Formula & Method & Remark & Φ$_{Bn}$ [eV] \\
\hline
NbRh$_{3}$/Si(110) contact & ML-r²SCAN with HSE06 band edges & this method failed a lab check & 0.63 \\
RhSn$_{2}$/O-terminated diamond(001) contact & ML-r²SCAN with HSE06 band edges & this method failed a lab check & 3.20 \\
LaSn$_{3}$/GaN(10$\bar{1}$0) contact & ML-r²SCAN with HSE06 band edges & this method failed a lab check & 0.94 \\
FeB$_{4}$/Si(111) contact & ML-r²SCAN with HSE06 band edges & this method failed a lab check & 0.52 \\
Pd/Si(110) contact & ML-r²SCAN with HSE06 band edges & this method failed a lab check & 0.58 \\
Yb$_{3}$Si$_{5}$/6H-SiC(000$\bar{1}$) contact & ML-r²SCAN with HSE06 band edges & this method failed a lab check & 1.89 \\
Sc3Si5 on Ge(111) & ML-r²SCAN with HSE06 band edges & this method failed a lab check & 0.27 \\
PdAs2 on BP(001) & ML-r²SCAN with HSE06 band edges & this method failed a lab check & 1.17 \\
Hf$_{5}$Si$_{3}$/Si(001) contact, with Ge segregation & ML-r²SCAN with HSE06 band edges & this method failed a lab check & 0.30 \\
VGe2 on AlP(110) & ML-r²SCAN with HSE06 band edges & this method failed a lab check & 0.76 \\
ZrPt$_{3}$/ZnSe(001) contact & ML-r²SCAN with HSE06 band edges & this method failed a lab check & 1.15 \\
NbH$_{2}$/AlGaSb$_{2}$(001) contact & ML-r²SCAN with HSE06 band edges & this method failed a lab check & 0.40 \\
TiSe/SiGe(110) contact & ML-r²SCAN with HSE06 band edges & this method failed a lab check & 0.72 \\
Ti$_{5}$Si$_{3}$/ZnO(0001) contact & ML-r²SCAN with HSE06 band edges & this method failed a lab check & -0.82 \\
VRh on 3C-SiC(001) & ML-r²SCAN with HSE06 band edges & this method failed a lab check & 0.59 \\
TaNi2Ga on GaSb(001) & ML-r²SCAN with HSE06 band edges & this method failed a lab check & 0.36 \\